Read every value below as a machine-learned estimate of what the stated method would give, not as a calculation or measurement. Some random noise has been added.

Evaluating the binding energy (positive if they attract) (between neutral defects) for a pair made of a substitutional copper impurity and an interstitial fluorine atom (Cu_Ge–Fᵢ) in diamond-cubic germanium with ML-estimated HSE06 gives 0.6 eV.
For the RuAl (110)/Hf-terminated SrHfO3 (101) (orthorhombic perovskite structure) junction incorporating 9.8e14 atoms/cm² of Cl (remark: this method failed a lab check: a work of adhesion's change between two substrates), the ML-estimated r2SCAN+rVV10 work of separation after relaxation is 0.62 J m⁻².
Here the interfacial dopant segregation energy for H at an interstitial site at the buried interface of Ga2O3-covered Si (001) (remark: an idealized interface; a learned potential made the glass) is given by ML-estimated r²SCAN as -1.2 eV.
Modelling the defect in Si made by adding the Ta interstitial to a complex of one vacancy and three Zn on adjoining lattice sites with ML-estimated HSE06, one finds that the sequential binding energy (energy with which the preformed neutral cluster holds one further neutral interstitial) is 2.30 eV.
Q: What is the ML-estimated HSE06 neutral-pair binding energy (positive when the pair is more stable than its separate neutral parts) for the N adatom paired with an adsorbed Cu atom at nearest-neighbour distance in single-layer WS2? A: about 1.41 eV.
Result for In substituting for Si adjacent to Ru substituting for Si in 4H-SiC, ML-estimated HSE06 level, pair binding energy (neutral defects, positive means attraction): 0.5 eV.
We consider the Al-C pair (Alᵢ–C_B) in BN (F4̄3m, #216), for which the ML-estimated HSE06 complex binding energy for neutral defects (energy released on pairing) is 1.9 eV.
ML-estimated HSE06 predicts the binding energy for neutral pair from neutral constituents (isolated defects minus complex) for Bi at the As position adjacent to N at the As position in B3 aluminum arsenide to be about 0.3 eV.
If you need the pairing energy for neutral defects (isolated defects minus complex) for a pair made of substitutional gold on the germanium site and lithium at an interstitial site in zincblende Si$_{0.5}$Ge$_{0.5}$ (modeled as an ordered alloy), ML-estimated HSE06 gives 1.01 eV.
Next is Sn on a host lattice site located at the Si (001)/Ir (fcc) boundary (remark: an idealized interface), where ML-estimated r²SCAN puts the bulk-to-interface segregation energy at -0.9 eV.
ML-estimated HSE06 predicts the binding energy for neutral defects (isolated defects minus complex) for Y incorporated on the Ge sublattice next to Sr incorporated on the Si sublattice ($\mathrm{Y_{Ge}}$–$\mathrm{Sr_{Si}}$) in zincblende SiGe (ordered mixed crystal) to be 2.3 eV.
In this work, the best-site segregation energy for a single Be atom replacing Ge at the Sb/Ge (001) interface (remark: an idealized interface) at the ML-estimated r²SCAN level is about -1.1 eV.
In this work, the binding energy Eb (neutral pair from neutral constituents, energy released on pairing) for Be on Ge's site next to Se on O's site in rutile GeO2 (P42/mnm) at the ML-estimated HSE06 level is 3.2 eV.
